Machine-learning estimates, not calculations

Q: What does ML-HSE06 give for substitutional Ag on the Si site paired with an interstitial Si atom at nearest-neighbour distance in diamond cubic Si (Fd-3m) (remark: shallow levels aren't counted)?
A: The +1/0 transition level relative to the CBM (downward) is 0.47 eV.